Machine-learning estimates for materials that may not exist (not simulated directly).

Calculations on SiN₂Br₂ [C2/m] with ML-r2SCAN+rVV10 yield an E_f of -0.63 eV/atom.
With ML-DFT (r2SCAN), we obtain for Mg₂PdNi₂ [I4₁/amd] an E_f of -0.25 eV/atom.